A fitted model's guesses (not calculations):

At the ML-r²SCAN level, crystalline Co3Sc on amorphous Al2O3 with 2 O/nm² between them (remark: a learned potential made the glass) shows a W_sep (unrelaxed) of 3.26 J m⁻².
According to ML-r²SCAN, the amorphous HfO2/Fe3Be interface (remark: a learned potential made the glass) has a W_sep (unrelaxed) of 2.76 J m⁻².
At the ML-r²SCAN level, the amorphous SiO2/crystalline Ti3ScC4 interface (remark: a learned potential made the glass) shows a W_sep (unrelaxed) of 2.85 J m⁻².
According to ML-r²SCAN, the amorphous HfSiO4/Zr3Y interface (remark: a learned potential made the glass) has a W_sep (unrelaxed) of 2.80 J m⁻².
According to ML-r²SCAN, the amorphous Al2O3/ScTi interface (remark: a learned potential made the glass) has a W_sep (unrelaxed) of 4.35 J m⁻².
At the ML-r²SCAN level, the amorphous HfO2/crystalline Hf3W interface (remark: a learned potential made the glass) shows a W_sep (unrelaxed) of 3.91 J m⁻².
At the ML-r²SCAN level, the amorphous SiO2/Ti3Mn interface (remark: a learned potential made the glass) shows a W_sep (unrelaxed) of 3.10 J m⁻².
At the ML-r²SCAN level, the amorphous HfO2/crystalline Ni3W interface (remark: a learned potential made the glass) shows a W_sep (unrelaxed) of 2.40 J m⁻².
According to ML-r²SCAN, Pd3W on amorphous HfSiO4 with 2 O/nm² between them (remark: a learned potential made the glass) has a W_sep (unrelaxed) of 1.12 J m⁻².
According to ML-r²SCAN, the amorphous HfO2/Ba3Ag interface, with 7 interfacial O atoms per nm² (remark: a learned potential made the glass) has a W_sep (unrelaxed) of 2.90 J m⁻².
At the ML-r²SCAN level, the amorphous HfSiO4/crystalline Bi3LuC4 interface, with 2 interfacial O atoms per nm² (remark: a learned potential made the glass) shows a W_sep (unrelaxed) of 1.52 J m⁻².
At the ML-r²SCAN level, the amorphous ZrO2/Pt3Y interface (remark: a learned potential made the glass) shows a W_sep (unrelaxed) of 2.55 J m⁻².
At the ML-r²SCAN level, the amorphous SiO2/Au3Mo interface (remark: a learned potential made the glass) shows a W_sep (unrelaxed) of 0.11 J m⁻².
At the ML-r²SCAN level, the amorphous Al2O3/Ga3Ba interface, with 7 interfacial O atoms per nm² (remark: a learned potential made the glass) shows a W_sep (unrelaxed) of 2.13 J m⁻².
At the ML-r²SCAN level, the amorphous HfO2/Bi3Ir interface, with 2 interfacial O atoms per nm² (remark: a learned potential made the glass) shows a W_sep (unrelaxed) of 1.07 J m⁻².
According to ML-r²SCAN, Mg3La on amorphous Al2O3 (remark: a learned potential made the glass) has a W_sep (unrelaxed) of 2.00 J m⁻².
According to ML-r²SCAN, the amorphous ZrO2/crystalline Be interface (remark: a learned potential made the glass) has a W_sep (unrelaxed) of 2.25 J m⁻².
According to ML-r²SCAN, the amorphous HfO2/crystalline TaAlC2 interface (remark: a learned potential made the glass) has a W_sep (unrelaxed) of 2.08 J m⁻².
At the ML-r²SCAN level, the amorphous HfSiO4/PtW interface (remark: a learned potential made the glass) shows a W_sep (unrelaxed) of 1.15 J m⁻².
According to ML-r²SCAN, the amorphous ZrO2/MoLu interface (remark: a learned potential made the glass) has a W_sep (unrelaxed) of 4.11 J m⁻².
According to ML-r²SCAN, the amorphous HfO2/crystalline Nb3ScN4 interface, with 4.5 interfacial O atoms per nm² (remark: a learned potential made the glass) has a W_sep (unrelaxed) of 4.65 J m⁻².
At the ML-r²SCAN level, the amorphous HfO2/W3Pb interface (remark: a learned potential made the glass) shows a W_sep (unrelaxed) of 0.52 J m⁻².
At the ML-r²SCAN level, the amorphous ZrO2/Ga3Nb interface (remark: a learned potential made the glass) shows a W_sep (unrelaxed) of 0.92 J m⁻².
According to ML-r²SCAN, the amorphous SiO2/largely disordered AgCa interface (remark: a learned potential made the glass) has a W_sep (unrelaxed) of 2.73 J m⁻².